Surrogate-model predictions

surrogate r2SCAN+rVV10 gives Ru (10-10) [P63/mmc] covered by HfSi (001) [Pnma] an ideal work of separation of 4.17 J/m^2.
surrogate r2SCAN+rVV10 gives Im-3m Li(100) on Fm-3m Mg2Sn(111) (remark: this method failed a lab check: work of separation) an ideal work of separation of 1.07 J/m^2.
surrogate r2SCAN+rVV10 predicts that MgBr2 (0001) [P-3m1] covered by NbP (103) [I41md] (remark: this method failed a lab check: work of separation) has an ideal work of separation of 0.22 J/m^2.
surrogate r2SCAN+rVV10 predicts that TiC (100) [Fm-3m] covered by FeAl3Si2 (100) [Pbcn] has an ideal work of separation of 2.18 J/m^2.
surrogate r2SCAN+rVV10 gives Li3N (10-10) [P6/mmm] covered by ScGe2 (010) [Cmcm] (remark: this method failed a lab check: work of separation) an ideal work of separation of 1.77 J/m^2.
surrogate r2SCAN+rVV10 gives PbTe (110) [Fm-3m] covered by Ir2P (110) [Fm-3m] (remark: this method failed a lab check: work of separation) an ideal work of separation of 1.55 J/m^2.
surrogate r2SCAN+rVV10 predicts that NaCl (110) [Fm-3m] covered by TaIr3 (100) [Pm-3m] (remark: this method failed a lab check: work of separation) has an ideal work of separation of 0.71 J/m^2.
surrogate r2SCAN+rVV10 gives Na3As (0001) [P63/mmc] covered by FeRh (111) [Pm-3m] (remark: this method failed a lab check: work of separation) an ideal work of separation of 1.55 J/m^2.
surrogate r2SCAN+rVV10 predicts that P63/mmc MoTe2(0001) on P-3m1 Ge2Sb2Te5(0001) has an ideal work of separation of 0.26 J/m^2.
surrogate r2SCAN+rVV10 gives Rh(111) on Si3N4(0001) (β-silicon nitride structure) (remark: this method failed its lab check) an ideal work of separation of 2.71 J/m^2.
surrogate r2SCAN+rVV10 predicts that Zr5Te4 (110) [I4/m] covered by Th (111) [Fm-3m] has an ideal work of separation of 1.57 J/m^2.
surrogate r2SCAN+rVV10 gives Pm-3m TmTl(110) on Pnma Ca2SiO4(010) (remark: this method failed a lab check: work of separation) an ideal work of separation of 1.47 J/m^2.
surrogate r2SCAN+rVV10 gives ZrMo2 (100) [Fd-3m] covered by TiRu (100) [Pm-3m] an ideal work of separation of 4.76 J/m^2.
surrogate r2SCAN+rVV10 gives Ta4N5 (100) [I4/m] covered by Ag (100) [Fm-3m] an ideal work of separation of 1.71 J/m^2.
surrogate r2SCAN+rVV10 predicts that K2S3 (110) [Cmc21] covered by TaP (101) [I41md] (remark: this method failed a lab check: work of separation) has an ideal work of separation of 0.9 J/m^2.
surrogate r2SCAN+rVV10 predicts that Co2AlSi2 (11-20) [P-3m1] covered by LaCd (100) [Pm-3m] has an ideal work of separation of 2.8 J/m^2.